Estimates, from a fitted model

Columns: ML-estimated thermal conductivity [W/(m K)]; ML-estimated compression modulus [GPa]
BaCl (F-43m), 27 30.5
rhombohedral BaMgSi$_{2}$O$_{6}$ (#148), 2.5 83
TmRuAs, 9 141
Cd2Sn, 38 45.9
Cs$_{0.9}$Na$_{0.1}$Pb$_{2}$I$_{5}$, 0.28 11.0
Sb1.8Si0.2S3, 0.8 27.7
Ir$_{12}$As$_{7}$Tb$_{2}$, 5.5 216
tetragonal SrZr$_{10}$Sb$_{5}$ (#140), 4.4 95